Properties predicted by machine learning for possibly hypothetical materials (not first-principles results)

We ran ML-r²SCAN+rVV10 on InSbSi<sub>2</sub>Te<sub>6</sub> (No. 149) and found that its density is 5.5 g/cm³.

When YbCa2Sb2 (P-3m1) is calculated with ML-r²SCAN+rVV10, the reflectance (650 nm) is 28 %.

When AgCu<sub>5</sub>La<sub>6</sub> (No. 65) is calculated with ML-r²SCAN, the transverse sound speed is 1.7 km/s.

We ran ML-r²SCAN on MgTiN2 (R-3m) (at 300 K) and found that its frequency below which heat is carried (90%) is 364 cm-1.

When Tl<sub>2</sub>MgRb<sub>2</sub>Cl<sub>6</sub> (No. 3) is calculated with ML-r²SCAN shifted to the HSE06 gap + SOC, the refractive index at 589 nm is 1.8.

We ran ML-r²SCAN on Ga<sub>2</sub>TaY (No. 38) and found that its reflectance (450 nm) is 43 %.

We ran ML-r²SCAN shifted to the HSE06 gap on SmTaO<sub>4</sub> (samarium tantalate) (No. 88) and found that its refractive index at 589 nm is 2.0.

When ordered Mg<sub>0.75</sub>Zn<sub>0.25</sub>Te (No. 215) is calculated with ML-r²SCAN, of the electrons alone, at long wavelengths, the refractive index is 2.4.

When Os<sub>3</sub>Al<sub>10</sub>Ti<sub>2</sub>O<sub>6</sub> (No. 164) is calculated with ML-r²SCAN, the Young's modulus is 265 GPa.

We ran ML-r²SCAN with HSE06's shift on 64.7GeO<sub>2</sub>–19.8B<sub>2</sub>O<sub>3</sub>–15.6HfO<sub>2</sub> glass (mol%) (remark: a learned potential made the glass; this method failed a lab check) and found that its refractive index at 633 nm is 1.65.

When Ba<sub>8</sub>Se<sub>3</sub>S<sub>4</sub> (No. 12) is calculated with ML-r²SCAN+rVV10, the lowest plasma frequency is 1.8 eV.

We ran ML-r²SCAN on In<sub>3</sub>Gd<sub>3</sub>Sb<sub>2</sub>Te<sub>4</sub>Se<sub>9</sub> (No. 1) and found that its largest atomic moment is 7 μB.